Approximate values: calculated results with some random noise added.

We report the approximate HSE06 (VASP, unrelaxed) shift of the electron barrier for the B-doped a-Ti0.50Si0.50/Si contact (sample 22, dopant on Si site 2 in plane 3, with 4 Si neighbors) as 0.7 eV.
Entry for the Zn–vacancy pair moving on the B sublattice in zinc-blende AsB (charge state -4) (remark: The guest and the vacancy have formal charges of one sign, so they may repel, and be kept together only by the definition; In r2SCAN a form with the empty site further from the guest, or the host further rearranged, lies up to 0.2 eV below the lowest compact form; The r2SCAN search in 216 sites also met a path whose top is at only about 3.1 eV): approximate hybrid DFT (HSE06) top of the highest hop in which the guest moves = about 1.47 eV.
Estimated segregation energy at the deepest site for Tl solute in Pt at 750 K (approximate DFT (r2SCAN)): about -0.7 eV.
If you need the binding energy (positive if they attract) (between neutral defects) for the complex formed by F at the O position and F at the O position in cubic O3Sc2, approximate hybrid DFT (HSE06) gives about 0.75 eV.
The approximate LDA (VASP, on a learned potential's structure, mesh ang: 32) result for the segregation energy per defect of a Ru (10-11) GB whose interstitial sites 2 and 3 are occupied by C and N solutes respectively is -1.0 eV.
Q: What is the approximate r²SCAN+rVV10 work of separation for ZnO(10-10) with a CoGe2(110) overlayer (remark: this method failed a lab check: work of separation)? A: about 1.9 J/m².
The approximate DFT (r2SCAN) top of the highest hop in which the guest moves for the Cl–vacancy pair moving on the O sublattice in zircon-type HfO4Si (charge state +1) (remark: At the highest saddle the closed shell isn't the lowest electronic state) is 3.9 eV.
The predicted electron barrier from the first layer into the second for CaZrO3/Ba0.5Ca0.5HfO3 on CaZrO3(001) (remark: this method failed a lab check: barrier for electrons), using approximate dielectric-dependent hybrid + spin-orbit coupling, is about -0.2 eV.
For a system consisting of an AlAsP (93.75% P)/InGaP (12.5% In) heterostructure grown on GaP(001), the approximate HSE06 + spin-orbit coupling electron barrier from the first layer into the second is 0.72 eV.
We consider the 2D heterostructure MgI2/BN, for which the approximate r²SCAN+rVV10 with HSE06 band edges electron barrier from the lower sheet into the upper is -1.24 eV.
If approximate DFT (r2SCAN) is used for Cd substituting for Ga or In at the In0.25Ga0.75As/GaAs(001) interface (impurity sheet density 0.78×10¹⁴ cm⁻²), the resulting segregation energy (from the interior of In0.25Ga0.75As) is about 0.0 eV.
